Approximate values from a learned model for materials that may not exist (not first-principles results)

orthorhombic Rh-Ir-In compound RhIr5In2 (Pbam); ML-r²SCAN; formation energy -0.09 eV/atom
LuY8Cr7O24 (P-1); ML-r²SCAN+U; formation energy -3.31 eV/atom
tetragonal Y-Cu-Al compound Y2Cu3Al5 (P4/mnc); ML-r²SCAN; formation energy -0.48 eV/atom
Zr8TiZn5ReW4 (I4mm); ML-r²SCAN; formation energy -0.16 eV/atom